Estimates only: a machine-learned model predicted what each named method would give, and no value below is a calculation or measurement. Some random noise has been added.

Within the ML-predicted HSE06 approximation, the binding energy for TiO2 (P42/mnm) with one Ti atom in an interstitial position sitting right next to the Cr_Ti substitutional defect (remark: all defects neutral) takes the value about 2.63 eV.
Q: What is the ML-predicted HSE06 pair binding energy for Cu at an interstitial site in the first coordination shell of Mg substituting for Sn in rutile SnO2 (remark: all defects neutral)? A: 3.6 eV.
For a single H atom replacing C in the first coordination shell of Sc substituting for Si in SiC (P63mc), ML-predicted HSE06 gives the association energy (energy released on pairing, with all species neutral) as 2.3 eV.
Modelling the Zn_i defect and interstitial Ta side by side in crystalline InGaZnO4, with Ga and Zn ordered in rows with ML-predicted HSE06, one finds that the pair binding strength (energy by which the neutral pair lies below its separate neutral constituents) is -0.71 eV.
The ML-predicted HSE06 result for the defect-pair binding energy (all species neutral, positive for attraction) of interstitial Nb immediately neighbouring Co substituting for W in bulk 2H-WSe2 is 3.99 eV.
When Mn at a site normally held by Hf as a nearest neighbour of a single Co interstitial in polar orthorhombic HfO2 (remark: all defects neutral) is treated with ML-predicted HSE06, the defect-defect binding energy is 6.1 eV.
For interstitial Hf with C on the O sublattice as its nearest neighbour in α-Al2O3, ML-predicted HSE06 gives the binding energy (energy released when two neutral defects form a neutral pair) as 7.5 eV.
Evaluating the neutral binding energy (referenced to the two isolated neutral defects, positive if pairing is favoured) for the S_i defect in the first coordination shell of a vacancy on the O sublattice in polar orthorhombic HfO2 with ML-predicted HSE06 gives about 7.0 eV.
The ML-predicted HSE06 prediction for the neutral complex binding energy of interstitial Fe directly beside a single Sn vacancy in litharge-type SnO is about 1.85 eV.
For a defect pair in HfO2 (P21/c) with Cd occupying one Hf site next to substitutional F on the O site, the ML-predicted HSE06 binding energy (cost of moving the two defects far apart, all species neutral) is 5.09 eV.
The defect-pair binding energy obtained with ML-predicted HSE06 for a pair of adjacent defects in SrTiO3 (I4/mcm) comprising an extra Au atom between lattice sites and interstitial Hf (remark: all defects neutral) is about 1.1 eV.
For the nearest-neighbour pair of one Sr atom in place of a host Ti atom and substitutional B on the Ti site in rutile TiO2, the binding energy (cost of moving the two defects far apart, all species neutral) expected from ML-predicted HSE06 is -0.3 eV.
For a system consisting of the As-on-O substitution and the Ru_Ce substitutional defect in adjacent positions in the fluorite CeO2 lattice, the ML-predicted HSE06 pairing energy (isolated neutral defects minus neutral pair, positive if bound) is 4.1 eV.
Going by ML-predicted HSE06, the binding energy (drop in energy from two distant neutral defects to one neutral pair) for the 1NN complex of the Zr vacancy with the Si vacancy in ZrSiO4 should be about 3.7 eV.
Based on ML-predicted HSE06, the binding energy (cost of moving the two defects far apart, all species neutral) for the first-neighbour pair formed by a vacant lattice site and Sc substituting for C in diamond is estimated at 7.7 eV.
For the Zn_Cu substitutional defect adjacent to an interstitial Cr atom in cuprite Cu2O, we find the ML-predicted HSE06 pair stabilization energy (energy saved by combining two neutral defects into a neutral complex) to be 1.28 eV.
For the pairwise binding energy for a single Ta interstitial in the first coordination shell of the Zn_i defect in Hf0.5Zr0.5O2 in hafnia's polar orthorhombic form, with Hf and Zr in alternate (001) planes (remark: all defects neutral), the ML-predicted HSE06 value is about -0.67 eV.
System: the Y-on-Hf substitution paired with the Cr interstitial at nearest-neighbour distance in HfO2 (P21/c); functional: ML-predicted HSE06; pair dissociation energy (energy needed to split the neutral pair into isolated neutral defects): about 5.04 eV.
